| Formula | Symmetry | System | Method | Remark | Result |
|---|---|---|---|---|---|
| NiTe2/1L MoSi2N4 contact | - | - | ML-r2SCAN+rVV10 with HSE06 band edges | this method failed a lab check | n-type SBH 0.95 eV |
| orthorhombic MgBeO2 | Cmc21, #36 | - | ML-r2SCAN meta-GGA | - | effective mass (holes) 2.04 m_e |
| (100) orthorhombic PdAuSn2 surface | Pnma, #62 | - | ML-RPBE | - | ΔE_CH3* (RPBE) 0.97 eV |
| rhombohedral PdSiS | R3, #146 | - | ML-r2SCAN+rVV10 | - | formation enthalpy -0.56 eV per atom |
| β-AlGaO3/β-Ga1.5In0.5O3 heterostructure, coherently strained to (001)-oriented β-Al0.25In0.25Ga1.5O3 | - | - | an ML model of a dielectric-dependent hybrid with spin–orbit coupling | this method failed a lab check | Ev(β-AlGaO3) - Ev(β-In0.5Ga1.5O3) -0.19 eV |
| cubic double perovskite Sr2MnTeO6 | - | - | ML-r2SCAN+U | without LO-TO splitting | top zone-centre optical mode 748 cm^-1 |
| orthorhombic C3H3IO2 | Cmce, #64 | at a temperature of 300 K | ML-r2SCAN+rVV10 | - | monoisotopic lattice thermal conductivity 1.67 W/(m·K) |
| film of ZrNi2Si2 on Si(001) | - | - | ML-r2SCAN with HSE06 band edges | this method failed a lab check | n-type SBH 0.50 eV |
| (210) cubic Ti2VCo surface | Fm-3m, #225 | - | ML-r2SCAN meta-GGA | - | WF 3.77 eV |
| SmCu2Ge2 | I4/mmm | - | ML-r2SCAN meta-GGA | - | formation enthalpy -0.58 eV per atom |
| rhombohedral Cr2Be17 | R-3m, #166 | - | ML-r2SCAN meta-GGA | - | rigidity modulus 148 GPa |
| (114) tetragonal SrCu2Se2 surface | I4/mmm, #139 | from the bulk band edges | ML-r2SCAN meta-GGA | - | IP 3.95 eV |